Machine-learning estimates, not calculations

Formula & Symmetry & System & Theory & Remark & Result \\
\hline
monoclinic HfO2 & P21/c & Cr_i defect directly beside Hf substituting for O & surrogate HSE06 & - & energy lowering upon pairing, Hf_O(-2) + Cr_i(-1) → Hf_O–Cr_i(-3) 0.96 eV \\
wurtzite GaN & - & As in place of one N atom paired with a Na interstitial & surrogate HSE06 & - & binding energy (positive if they attract) (between neutral defects) 0.26 eV \\
monoclinic ZrO2 & P21/c & V_O-V_O pair & ML-estimated HSE06 & shallow levels aren't counted & +3/+2 ionization level above the VBM 3.49 eV \\
4H-SiC & - & 1NN complex of Au on the Si sublattice with Cl occupying one C site & ML-predicted HSE06 & shallow levels aren't counted & +1/0 charge-state transition energy above the VBM 1.73 eV \\
rutile GeO2 & - & arsenic on the germanium site paired with yttrium in place of one germanium atom & surrogate HSE06 & shallow levels aren't counted & transition level above valence band (+1/0) 0.37 eV \\
wurtzite AlN & P63mc & O_N-Se_N complex & ML-predicted HSE06 & - & binding energy (attraction positive) for O_N(+1) + Se_N(+1) → O_N–Se_N(+2) -0.43 eV \\